YMnAl (Imma) was studied in ML-DFT-r2SCAN, where its interband ε2 (1.5 eV) equals 21.0.

Y₂Al₉ intermetallic (P2₁/c) was studied in ML-DFT-r2SCAN, where its elastic constant (C13) equals 50 GPa.